A fitted model's guesses:

Formula & Space group & Method & c_v at 298 K [J g⁻¹ K⁻¹] \\
\hline
SrMgNiAs2O8 & P-1 & ML-r2SCAN+U & 0.53 \\
U3ZnK2O11 & R-3c & ML-r2SCAN+U & 0.34 \\
ThCr2Si2-type Ir2NdSi2 & - & ML-r²SCAN & 0.19 \\
Ga2Zr7HfGe14 & I4mm & ML-r²SCAN & 0.29 \\